Machine-learning estimates, not calculations

P-31c Ti3O(0001) on P-3m1 CaMg2N2(0001) | surrogate r2SCAN+rVV10 (remark: this method failed a lab check: work of separation) | interface separation energy: 1.8 J m-2